| Formula | Functional | Remark | Ec(β-Al₁.₂₅In₀.₅Ga₀.₂₅O₃) - Ec(β-Al₁.₂₅Ga₀.₇₅O₃) [eV] |
|---|---|---|---|
| β-Al1.25Ga0.75O3/β-Al1.25In0.5Ga0.25O3 on β-AlGaO3(−201) | an ML model of a dielectric-dependent hybrid + spin-orbit coupling | this method failed a lab check | -0.6 |